ML-estimated resistivity of intermetallic NbBi$_{2}$ at 300 K: 178 μΩ cm